Q: What does ML-r2SCAN+rVV10 give for rubidium silver thorium selenide (Rb<sub>2</sub>Ag<sub>2</sub>ThSe<sub>4</sub>) (No. 12)?
A: The mean electron effective mass is 0.65 m_e.

Task: estimate the ML-r2SCAN+rVV10 result for Ge<sub>2</sub>SSe (No. 26).
Answer: mean electron effective mass 0.36 m_e

Q: What does ML-r2SCAN give for strontium calcium nickel oxide (Sr<sub>4</sub>CaNi<sub>3</sub>O<sub>12</sub>) (No. 1)?
A: The mean electron effective mass is 7.9 m_e.

Q: What does ML-r2SCAN+rVV10 give for sodium zinc tin sulfide (Na<sub>2</sub>ZnSn<sub>2</sub>S<sub>6</sub>) (No. 43)?
A: The mean electron effective mass is 0.37 m_e.

Task: estimate the ML-r2SCAN+rVV10 result for Cs3RbCl4 (Cmmm).
Answer: mean electron effective mass 0.43 m_e

Q: What does ML-r2SCAN give for Ba2SmMgN3 (Pnma)?
A: The mean electron effective mass is 0.64 m_e.

Q: What does ML-r2SCAN give for SrCaAl2B2F16 (P21/c)?
A: The mean electron effective mass is 0.63 m_e.

Task: estimate the ML-r2SCAN+rVV10 result for Al4GeSb2Se (I-42m).
Answer: mean electron effective mass 0.33 m_e

Q: What does ML-r2SCAN give for sodium gallium ruthenium hydride (NaGaRuH<sub>6</sub>) (No. 216)?
A: The mean electron effective mass is 0.58 m_e.

Q: What does ML-r2SCAN+rVV10 give for Nb3TeICl6 (P3m1)?
A: The mean electron effective mass is 3.5 m_e.

Task: estimate the ML-r2SCAN+rVV10 result for Ba<sub>6</sub>F<sub>2</sub>HNP<sub>2</sub> (No. 156).
Answer: mean electron effective mass 0.83 m_e

Q: What does ML-r2SCAN give for GeO<sub>4</sub>Po (No. 109)?
A: The mean electron effective mass is 0.48 m_e.